triclinic Mo4Ni5O30Sr10W (P-1, No. 2) by ML-r2SCAN+U shifted to the HSE06 gap → η_max of an ideal 0.5 μm thick solar cell (direct transitions only) 1.3 %
tetragonal CoMoO6W (P42nm, No. 102) by ML-r2SCAN+U shifted to the HSE06 gap → η_max of an ideal 0.5 μm thick solar cell (direct transitions only) 22.4 %
Cs9K3Ga6Rh2O24 (R-3) by ML-r2SCAN shifted to the HSE06 gap → η_max of an ideal 0.5 μm thick solar cell (direct transitions only) 22.0 %
rhombohedral CuHfO3 (R-3c, No. 167) by ML-r2SCAN shifted to the HSE06 gap → η_max of an ideal 0.5 μm thick solar cell (direct transitions only) 1.3 %
monoclinic As2Ca4O (P21/m, No. 11) by ML-r2SCAN+rVV10 shifted to the HSE06 gap → η_max of an ideal 0.5 μm thick solar cell (direct transitions only) 25.5 %
rhombohedral RaSrTe2 (R-3m, No. 166) by ML-r2SCAN+rVV10 shifted to the HSE06 gap → η_max of an ideal 0.5 μm thick solar cell (direct transitions only) 4.1 %
monoclinic O6Rb2TeW (P21, No. 4) by ML-r2SCAN shifted to the HSE06 gap → η_max of an ideal 0.5 μm thick solar cell (direct transitions only) 0.0 %
monoclinic BaC2O16P4Sr (C2/m, No. 12) by ML-r2SCAN shifted to the HSE06 gap → η_max of an ideal 0.5 μm thick solar cell (direct transitions only) 0.0 %